1. NiYSClO (Cc): ML-r2SCAN+rVV10 ferromagnetic stabilization energy relative to the lowest competing magnetic order -54 meV per magnetic atom
2. Ir4Ni2Mg12Ca3Sr2 (F-43m): ML-DFT (r2SCAN) spin polarization at the Fermi level -1 %